Estimates for ideal, clean interfaces

ML-r2SCAN+rVV10 gives SiTe$_2$(0001) on a NdGa$_2$(10$\bar{1}$1) substrate a work of interfacial separation of 1.29 J m-2. ML-r2SCAN+rVV10 predicts that WO$_3$(001) on a La$_2$Sn$_2$O$_7$(100) substrate has a work of interfacial separation of 1.19 J m-2. ML-r2SCAN+rVV10 predicts that Ca$_3$WO$_6$(001) on a SrHfO$_3$(010) substrate has a work of interfacial separation of 2.91 J m-2. ML-r2SCAN+rVV10 predicts that Mg(0001)/Na$_2$O(111) (remark: this method failed a lab check: a work of adhesion's change between two substrates) has a work of separation (WoS) of 0.28 J m-2. ML-r2SCAN+rVV10 predicts that Cr$_5$B$_3$(001) on a cubic PbTiO$_3$(100) substrate (remark: this method failed a lab check: work of separation) has a work of interfacial separation of 4.06 J m-2. ML-r2SCAN+rVV10 predicts that Fm-3m Pt(100) on R-3m NaRhO2(10-14) (remark: this method failed a lab check: work of separation) has a work of interfacial separation of 2.13 J m-2. ML-r2SCAN+rVV10 gives Fm-3m Na2O(110) on Fm-3m Mg2Si(110) a work of interfacial separation of 1.14 J m-2. ML-r2SCAN+rVV10 gives YPt$_3$(110) on a LaCuOS(001) substrate (remark: this method failed a lab check: work of separation) a work of interfacial separation of 2.57 J m-2. ML-r2SCAN+rVV10 gives Hf$_3$Ge$_2$(100) on a tetragonal MoO$_2$(100) substrate a work of interfacial separation of 2.68 J m-2. ML-r2SCAN+rVV10 gives Fm-3m Al(100) on P63/mmc PdTe(0001) a work of interfacial separation of 2.99 J m-2. ML-r2SCAN+rVV10 gives ScVO$_4$(100) on a Nd$_2$O$_2$S(0001) substrate a work of interfacial separation of 1.04 J m-2. ML-r2SCAN+rVV10 gives LuIr$_2$(111) on an Al(111) substrate a work of interfacial separation of 4.12 J m-2. ML-r2SCAN+rVV10 predicts that cubic MgS(100) on top of tetragonal K2PtCl4(001) has a work of interfacial separation of 0.13 J m-2. ML-r2SCAN+rVV10 gives Ga(111) on a LaZn$_5$(10$\bar{1}$0) substrate a work of interfacial separation of 2.32 J m-2. ML-r2SCAN+rVV10 gives Bi(0001)/NbC(001) (remark: this method has passed no lab check, and failed one on pairs that react) a work of separation (WoS) of 0.72 J m-2. ML-r2SCAN+rVV10 gives Ba$_3$SnO(100) on a Rb$_2$PtC$_2$(10$\bar{1}$0) substrate (remark: this method failed a lab check: work of separation) a work of interfacial separation of 0.62 J m-2. ML-r2SCAN+rVV10 gives Ca(001)/TiAl-terminated Ti$_3$AlN(111) (remark: this method has passed no lab check, and failed one on pairs that react) a work of separation (WoS) of 1.87 J m-2. ML-r2SCAN+rVV10 predicts that Ca$_4$As$_2$O(001) on a SrSe(100) substrate has a work of interfacial separation of 1.19 J m-2. ML-r2SCAN+rVV10 gives TiB$_2$(0001) on a Ta$_2$Si(211) substrate a work of interfacial separation of 5.03 J m-2. ML-r2SCAN+rVV10 gives NiMnSb(111) on a PtS(101) substrate (remark: this method failed a lab check: work of separation) a work of interfacial separation of 2.61 J m-2. ML-r2SCAN+rVV10 gives WC(10$\bar{1}$1) on a ZnO(11$\bar{2}$0) substrate (remark: this method failed a lab check: work of separation) a work of interfacial separation of 3.07 J m-2. ML-r2SCAN+rVV10 gives TmMg(100) on a CrB$_4$(101) substrate a work of interfacial separation of 3.85 J m-2. ML-r2SCAN+rVV10 gives PdSi(011) on a Rh(111) substrate a work of interfacial separation of 3.85 J m-2. ML-r2SCAN+rVV10 gives CuZn(110)/TiAl-terminated Ti$_3$AlC(111) (remark: this method has passed no lab check, and failed one on pairs that react) a work of separation (WoS) of 3.37 J m-2.